Machine-learning estimates, not calculations

I4/mmm In(101) on P63/mmc Hf(0001) / ML-r2SCAN+rVV10 / work of separation W_sep 2.8 J/m^2
film of CuGaSe₂(110) on BeTe(110) / ML-r2SCAN+rVV10 / work of separation W_sep 1.15 J/m^2